Learned estimates of DFT results for real and hypothetical materials (not calculations)

Lu2Te4O11 [#15] was studied in ML-DFT-r2SCAN, where its formation enthalpy equals -1.97 eV per atom.
Dy2Zn5Fe7C [P3m1] was studied in ML-DFT-r2SCAN, where its formation enthalpy equals -0.10 eV per atom.
zinc cobalt aluminum oxide (Zn3CoAlO6) [#160] was studied in ML-DFT-r2SCAN, where its formation enthalpy equals -1.92 eV per atom.
NiAu4Zn3 intermetallic [#123] was studied in ML-DFT-r2SCAN, where its formation enthalpy equals -0.16 eV per atom.
U2Mo32H26N2O3F9 [#11] was studied in ML-r2SCAN+rVV10, where its formation enthalpy equals -0.73 eV per atom.
Mn2NbCoTeAs2 [#5] was studied in ML-DFT-r2SCAN, where its formation enthalpy equals -0.43 eV per atom.
Within ML-r2SCAN+rVV10, PSbO5 [#11] is found to have a formation enthalpy of -1.91 eV per atom.
Ta10Si2Sb2Te5 [#139] was studied in ML-r2SCAN+rVV10, where its formation enthalpy equals -0.42 eV per atom.
In13Co4Rh2Au5 intermetallic [#148] was studied in ML-DFT-r2SCAN, where its formation enthalpy equals -0.16 eV per atom.
Within ML-DFT-r2SCAN, TiRuPtZn [F-43m] is found to have a formation enthalpy of -0.76 eV per atom.
C18H10Cl2Sb2O4 [#14] was studied in ML-r2SCAN+rVV10, where its formation enthalpy equals -0.19 eV per atom.
HfPd2In intermetallic [#12] was studied in ML-DFT-r2SCAN, where its formation enthalpy equals -0.71 eV per atom.
Within ML-DFT-HSE06, ordered LiTa0.75Nb0.25O3 [#146] is found to have a formation enthalpy of -2.77 eV per atom.
Ba2Eu5Si3Ge3 [#155] was studied in ML-DFT-r2SCAN, where its formation enthalpy equals -0.68 eV per atom.
Ca2Au7Pd12 [P-6] was studied in ML-DFT-r2SCAN, where its formation enthalpy equals -0.30 eV per atom.
ruthenium palladium oxide (RuPd3O8) [#166] was studied in ML-DFT-r2SCAN, where its formation enthalpy equals -0.60 eV per atom.